Surrogate-model predictions

compound; case; theory; result
alpha-Al2O3; Ni–Ni complex (Ni_i–Ni_i); estimated HSE06; complex binding energy (Ni_i^× + Ni_i^• → (Ni_i–Ni_i)^•, > 0 is attractive) 0.64 eV
4H-SiC; Na–Pd complex (Na_C–Pd_Si); ML-estimated HSE06; complex binding energy (Na_C^× + Pd_Si′ → (Na_C–Pd_Si)′, > 0 is attractive) 2.06 eV